Machine-learning estimates, not calculations

[ML-predicted HSE06 hybrid DFT] cubic BAs [F-43m], La on B's site next to interstitial K: binding energy (positive if they attract) (La_B(0) + K_i(+1) → La_B–K_i(+1)) = 0.33 eV
[ML-HSE06 hybrid DFT] wurtzite GaN [P63mc], Ag on Ga's site next to a vacancy of N: binding energy (positive if they attract) (Ag_Ga(-1) + v_N(+1) → Ag_Ga–v_N(0)) = 2.26 eV
[surrogate HSE06 hybrid DFT] rutile tin dioxide [P4_2/mnm], nearest-neighbor Ga_Sn–Ba_Sn pair: binding energy (positive if they attract) (Fermi level at the conduction band's bottom) = -0.45 eV
[ML-HSE06 hybrid DFT] monoclinic gallium oxide, nearest-neighbor Mo_Ga–Fe_Ga pair: binding energy (positive if they attract) (Fe_Ga(0) + Mo_Ga(0) → Fe_Ga–Mo_Ga(0)) = 0.1 eV
[ML-HSE06 hybrid DFT] monoclinic HfO2 [P21/c], interstitial F next to interstitial Ni: binding energy (positive if they attract) (F_i(-1) + Ni_i(+2) → F_i–Ni_i(+1)) = 0.86 eV
[ML-HSE06 hybrid DFT] alpha-alumina [R-3c], nearest-neighbor Ni_i–Mg_Al pair: binding energy (positive if they attract) (Mg_Al(-1) + Ni_i(+3) → Mg_Al–Ni_i(+2)) = 1.71 eV
[surrogate HSE06 hybrid DFT] IGZO (InGaZnO4) [P2/m], nearest-neighbor P_O–In_Zn pair, atomically ordered alloy: binding energy (positive if they attract) (between neutral defects) = 1.66 eV
[ML-HSE06 hybrid DFT] anatase titanium dioxide, defect pair of an interstitial vanadium atom and B substituting for Ti: binding energy (positive if they attract) (B_Ti(-1) + vanadium_i(+1) → B_Ti–vanadium_i(0)) = 1.02 eV